Neural-network predictions for materials that may not exist (not calculations)

Vac_N in niobium aluminum gallium nitride Nb9Al2Ga9N26 (P1, triclinic) was studied in ML-r2SCAN with HSE06 band edges (remark: further charges may be stable), where its trap level E_t − E_v (1-/0) equals 2.7 eV.

Y on Ba's site in Ba2ZnN2 (I4/mmm) was studied in ML-HSE06 (remark: further charges may be stable), where its trap level E_t − E_v (0/1+) equals 1.3 eV.

Within ML-r2SCAN+rVV10, amorphous SiO2-La2O3-B2O3 (30.6 mol% La2O3 and 5.4 mol% B2O3, balance SiO2) (remark: a learned potential made the glass) is found to have a Young's modulus of 73 GPa.

P63/mmc Mg(10-11) on Pbcm PbO(100) was studied in ML-r2SCAN+rVV10 with HSE06 band edges (remark: this method failed a lab check), where its barrier height Φ_Bn equals 0.7 eV.

Within ML-r2SCAN+rVV10, R-3c Ti2O3(0001) on I4/mmm Bi2O2Te(103) (remark: this method failed a lab check) is found to have a W_sep of 1.9 J m-2.

Within ML-r2SCAN, the interface between crystalline Zr3TiN4 and amorphous HfSiO4 (remark: a learned potential made the glass; this method failed a lab check) is found to have an effective work function of the metal on the dielectric of 3.7 eV.

amorphous SiO2-B2O3-Al2O3 (28.3 mol% B2O3 and 9.7 mol% Al2O3, balance SiO2) was studied in ML-r2SCAN+rVV10 (remark: a learned potential made the glass), where its per-atom formation energy equals -2.8 eV per atom.

Within ML-r2SCAN, kesterite ZnAg2SiSe4 is found to have an electron band mass of 0.15 mₑ.

Tb3SiI3 (P63/mmc, hexagonal) was studied in ML-r2SCAN+rVV10, where its shear modulus of elasticity equals 20 GPa.

amorphous Si19In13Se35Te33 was studied in ML-r2SCAN+rVV10 (remark: a learned potential made the glass), where its per-atom formation energy equals -0.3 eV per atom.

the β-AlGa0.5In0.5O3/β-Al1.25In0.5Ga0.25O3 heterojunction on β-Al0.75Ga1.25O3(010) was studied in an ML model of a dielectric-dependent hybrid + spin-orbit coupling (remark: this method failed a lab check), where its valence band discontinuity ΔE_v (positive if higher in the first layer) equals 0.1 eV.

A dilute Mo solute in Pt (Fm-3m) was studied in ML-r2SCAN, where its heat of solution with respect to the pure elemental solute equals -1.8 eV.

The (0001) facet of vanadium uranium oxide VU2O8 (P-3m1, trigonal) was studied in ML-RPBE, where its H adsorption energy (RPBE) equals -0.6 eV.

Tc(0001) [P63/mmc]/AlN(11-20) [P63mc], coincidence cell 3 was studied in ML-r2SCAN+rVV10 with HSE06 band edges (remark: this method failed a lab check), where its barrier height Φ_Bn equals 2.7 eV.

Within ML-r2SCAN+rVV10, C20H28CaNa2O26 (C2/m, monoclinic) is found to have a shear modulus of elasticity of 11 GPa.

Within an ML model of the study of adsorption in HSE06 (starting from r2SCAN's structures), the (11-21) facet of dizirconium carbide (Zr2C) (P-31m, trigonal) is found to have a ΔE_ads(OH) at the HSE06 level of -2.7 eV.